Output of a DFT surrogate (not calculations)

CaCu5Ir2O12 [Pn-3], (111) surface by ML-r²SCAN -> surface energy σ 1.24 J m-2
amorphous Hf61Y39 oxide by ML-r2SCAN+rVV10 (remark: a learned potential made the glass) -> ρ 7.88 g/cm3
KIrSe2 [No. 164], arsenic incorporated on the iridium sublattice (AsIr), in the growth that favours it most by ML-r2SCAN+rVV10 with HSE06 band edges (remark: further charges may be stable) -> defect formation energy E^f for a mid-gap Fermi level 1.00 eV
CaP2 [No. 33], selenium incorporated on the phosphorus sublattice (SeP) by ML-DD-RSH-CAM (remark: further charges may be stable) -> donor level (+/0) above Ev 1.17 eV
MgSn [No. 198] by ML-r²SCAN -> plasma energy 5.10 eV
amorphous germanium-antimony-selenium (23 at.% Ge, 20 at.% Sb and 57 at.% Se) by an ML model of a learned potential -> ρ 4.78 g/cm3
amorphous Ti-Bi-O (cation ratio Ti:Bi = 59:41) by ML-r2SCAN+rVV10 (remark: a learned potential made the glass) -> ρ 6.30 g/cm3
amorphous Zr73Si18Al9 oxide by ML-r2SCAN+rVV10 (remark: a learned potential made the glass) -> ρ 4.76 g/cm3
ordered MgSe0.75Te0.25 [No. 2] by ML-r²SCAN -> electronic part of the relative permittivity at the r²SCAN level 5.36
GeTe2 [Fdd2], (011) surface by an ML model of the study of adsorption in HSE06+D4 (starting from r2SCAN+rVV10's structures) -> HSE06-D4 adsorption energy of CO -0.19 eV
amorphous Ti-Hf-Al-O (cation ratio Ti:Hf:Al = 57:32:11) by ML-r2SCAN with HSE06's shift (remark: a learned potential made the glass; this method failed a lab check) -> estimated optical band gap (Tauc) 4.16 eV
TaW2Si4Ir9 [No. 156] by ML-r²SCAN -> K0 300 GPa
La4RhOAu2 [No. 10] by ML-r²SCAN -> shear modulus G 21.1 GPa
interface of InGaAs (In content 37.5%) with InAlAs (In content 25%) on a (001) InP substrate by ML-HSE06 + spin-orbit coupling (remark: this method failed a lab check) -> valence band offset Ev(first layer) − Ev(second layer) 0.37 eV
amorphous (Si0.77Zr0.12Hf0.11)O2 by ML-r2SCAN+rVV10 (remark: a learned potential made the glass) -> E_form -3.10 eV/atom
interface of AlGaAs (Al content 68.75%) with In0.3125Ga0.6875As0.0625P0.9375 on a (001) GaP substrate by ML-HSE06 + spin-orbit coupling (remark: this method failed a lab check) -> conduction band offset Ec(second layer) − Ec(first layer) 0.25 eV